# Output of a DFT surrogate for materials that may not exist (not simulated directly)

Crystal  Symmetry  System  Functional  Remark  Result
CuZn(110) deposited on Sn-terminated Zr2SnC(0001)  -  -  ML-r2SCAN+rVV10  this method failed a lab check  work of separation 2.2 J/m²
Si0.39B0.36Y0.25O1.695 glass  -  -  ML-r2SCAN+rVV10  a learned potential made the glass  density 3.1 g/cm³
interface of LaInO3 with Ba0.5Sr0.5TiO3, pseudomorphic on La0.5Bi0.5ScO3(001)  -  -  an ML model of a dielectric-dependent hybrid + spin-orbit coupling  this method failed a lab check  electron barrier from the first layer into the second -1.5 eV
Fm-3m Rh(111) on P63/mmc C(0001)  -  -  ML-r2SCAN+rVV10  this method failed a lab check  work of separation 0.7 J/m²
rhombohedral ordered Cd0.5Zn0.5Te  #160  Li_{Cd}  ML-HSE06  further charges may be stable  transition level above valence band (0/-1) 0.1 eV
orthorhombic Ga3Au2Br11  #71  (010) slab, from the bulk band edges  ML-HSE06  -  ionization energy 7.1 eV
rhombohedral ordered BeTe0.5Se0.5  #160  Se_{Be}, in the growth environment that most promotes this defect  ML-r2SCAN+rVV10 with HSE06 band edges  further charges may be stable  formation energy with Fermi level in mid gap 3.4 eV
In0.34Zn0.31Al0.22Sn0.13O1.41 glass  -  -  ML-r2SCAN  a learned potential made the glass  static dielectric constant 14
rhombohedral Ag2NbO3  #148  (10-17) slab  ML-r2SCAN+rVV10  -  surface energy 0.8 J/m2
monoclinic Ca2Pt3Ge  #5  -  ML-r2SCAN  -  plasma frequency 3.3 eV
MgRh contact to Si(111), with segregated Al  -  -  ML-r2SCAN  -  interface energy -0.8 J/m²
Si0.88Al0.12OxNy glass (N/(N+O) = 0.32)  -  -  ML-r2SCAN+rVV10  a learned potential made the glass  formation energy -2.3 eV/atom